Machine-learning estimates, not calculations

[ML-predicted r2SCAN+rVV10] BaF2 (110) on top of LiCl (100): ideal work of separation (W_sep) = 0.5 J/m²
[ML-predicted r2SCAN+rVV10] TlCl (110) on top of TiO2 (112) [I41/amd]: ideal work of separation (W_sep) = 0.4 J/m²
[ML-predicted r2SCAN+rVV10] bcc W (111) on top of WSi2 (110): ideal work of separation (W_sep) = 4.8 J/m²
[ML-predicted r2SCAN+rVV10] Nb (110) on top of orthorhombic SrZrO3 (001) (remark: this method failed a lab check: work of separation): ideal work of separation (W_sep) = 2.1 J/m²
[ML-predicted r2SCAN+rVV10] CaTi2O4 (001) on top of TaP (001): ideal work of separation (W_sep) = 2.7 J/m²
[ML-predicted r2SCAN+rVV10] tetragonal zirconia-type ZrO2 (101) covered by CuAu (101) (remark: this method failed a lab check: a work of adhesion's change between two substrates): separation work = 0.8 J/m²
[ML-predicted r2SCAN+rVV10] C2/m NbAs2(10-1) on R3m InGaZnO4(11-20) (remark: this method failed a lab check: work of separation): ideal work of separation (W_sep) = 0.9 J/m²
[ML-predicted r2SCAN+rVV10] TbAs (100) on top of NiSb (10-11): ideal work of separation (W_sep) = 1.8 J/m²
[ML-predicted r2SCAN+rVV10] SmRh (111) on top of TiPtGe (100) (remark: this method failed a lab check: work of separation): ideal work of separation (W_sep) = 3.3 J/m²
[ML-predicted r2SCAN+rVV10] FeNi (101) on top of CuGaS2 (101) (remark: this method failed a lab check: work of separation): ideal work of separation (W_sep) = 1.9 J/m²
[ML-predicted r2SCAN+rVV10] Pd(111) on CoSi(110) (FeSi structure) (remark: this method has passed no lab check, and failed one on pairs that react): separation work = 3.9 J/m²
[ML-predicted r2SCAN+rVV10] Pm-3m HoHg(111) on P63/mmc Ru(10-11): ideal work of separation (W_sep) = 3.7 J/m²